Machine-learning estimates, not calculations

compound; method; W_sep [J m-2]
YSe (100) covered by Co₂MnAl (110); estimated r2SCAN+rVV10; 1.9
I4/mcm TiSb2(101) on Pm-3m LaCd(100); estimated r2SCAN+rVV10; 2.2
Si (110) covered by SrCuAs (101̄0); estimated r2SCAN+rVV10; 1.5
ZrC (100) covered by YbHg (110); estimated r2SCAN+rVV10; 1.7